Surrogate-model predictions

Within surrogate HSE06, Ti on the Hf sublattice as a nearest neighbour of a single Re atom replacing Hf in monoclinic HfO2 in P21/c is found to have a binding energy of the pair in charge state -2 of -0.06 eV. Zr replacing a Mo atom beside Nb in place of one Mo atom in bulk 2H-MoS2 was studied in surrogate HSE06, where its defect-pair binding energy for Nb_Mo(-1) + Zr_Mo(-2) + 2 h⁺ → Nb_Mo–Zr_Mo(-1) equals -0.19 eV.